# Values estimated by a neural network for possibly hypothetical materials (not first-principles results)

| formula | symmetry | method | ΔHf [eV/atom] |
|---|---|---|---|
| ThScSn | P63/mmc, #194 | ML-r2SCAN | -0.56 |
| Rb2CdAu4S4 | Ibam, #72 | ML-r2SCAN | -0.66 |
| Ca6GeO8 | I4/mmm | ML-r2SCAN+U | -2.99 |
| Ca5Pt9P7 | P-6, #174 | ML-r2SCAN+rVV10 | -1.06 |
| NaTl2Zn2F7 | P21/c, #14 | ML-r2SCAN+D4 | -2.48 |
| TaV3O10 | P4/n, #85 | ML-r2SCAN+rVV10 | -2.65 |
| Zr6RhGa | P4/mmm, #123 | ML-r2SCAN | -0.33 |
| LiSbSe3 | P-1, #2 | ML-r2SCAN+rVV10 | -0.52 |
| cubic cadmium indium sulfide | - | ML-r2SCANh | -0.84 |
| HfTi3V4Pt4 | P4/nmm, #129 | ML-r2SCAN | -0.69 |
| Li2CuGeSe4 | I-4, #82 | ML-r2SCAN | -0.69 |
| Ca3Au7Ga4 | C2/m, #12 | ML-r2SCAN | -0.59 |
| ZrPtSbGe | P-3m1, #164 | ML-r2SCAN | -0.67 |
| YCu2GeTe4 | P321, #150 | ML-HSEsol | -0.55 |
| MgZnCo3Ni8Ir3 | P-42m | ML-r2SCAN | -0.04 |
| Ta3NbCd5O15 | C2/m, #12 | ML-r2SCAN | -2.35 |